- Hf2AsRu [P63/mmc], neutral Ru vacancy, Ru-rich: ML-r²SCAN formation energy 1.4 eV
- rhombohedral tellurium(VI) oxide [R$\bar{3}$]: ML-r2SCANh optical dielectric constant 3.8
- amorphous SiCaAlO$_{x}$N$_{y}$ (Si:Ca:Al = 64:21:15, O:N = 60:40): ML-r2SCAN with HSE06's shift (remark: a learned potential made the glass; this method failed a lab check) predicted E$_{Tauc}$ 5.3 eV
- β-Al$_{1.25}$In$_{0.5}$Ga$_{0.25}$O$_{3}$–β-(Al$_{x}$Ga$_{1-x}$)$_{2}$O$_{3}$ (x = 0.25) heterointerface, strained to β-Al$_{0.75}$Ga$_{1.25}$O$_{3}$ (010): an ML model of a dielectric-dependent hybrid+SOC (remark: this method failed a lab check) valence band step from the second layer to the first layer -0.2 eV
- KLiSe [P63/mmc]: ML-r²SCAN average LTC at 300 K excluding isotope scattering, from r2SCAN Boltzmann transport calculations 4 W/(m K)
- rhombohedral HfMnHg$_{2}$O$_{6}$ [R3], temp. 300 K: ML-r2SCAN+U isotopically pure lattice thermal conductivity 3 W/(m K)
- tetragonal Bi$_{2}$SrRaFr$_{2}$ [P$\bar{4}$m2]: ML-r2SCAN+rVV10 effective hole mass 1.6 m₀
- lead (111)/diniobium carbide (01$\bar{1}$2) stack: ML-r2SCAN+rVV10 (remark: this method failed a lab check) work of separation 2.3 J/m²
- monolayer PdS2 on Sc(0001): ML-r2SCAN+rVV10 with HSE06 band edges (remark: this method failed a lab check) Schottky barrier height for electrons 1.3 eV
- amorphous Sb90Al10 oxide: ML-HSE06 (remark: a learned potential made the glass) predicted E$_{g}$ including tail states 3.5 eV
- amorphous Ge$_{0.43}$Sb$_{0.13}$Se$_{0.24}$S$_{0.2}$: ML-r2SCAN+D3 (remark: a learned potential made the glass) predicted band gap excluding tail states 1.3 eV
- monoclinic Al$_{2}$ZnSiN$_{4}$ [C2]: ML-r²SCAN G 130 GPa
- TiFe on diamond(001): ML-r²SCAN specific interface energy γ$_{i}$ 3.2 J/m²
- trigonal Al$_{2}$CuNaTe$_{4}$(11$\bar{2}$1) surface [P31m], from the bulk band edges: ML-HSE06 E$_{vac}$ − E$_{VBM}$ 5.0 eV
- silicon–Si$_{1-x}$Ge$_{x}$ (x = 0.53125) heterointerface, strained to GaAs (110): ML-HSE06+SOC (remark: this method failed a lab check) conduction band step from the first layer to the second layer 0.3 eV
- tetragonal Mn$_{2}$Au$_{3}$O$_{7}$ [I4/mmm]: ML-r²SCAN predicted band gap 0.0 eV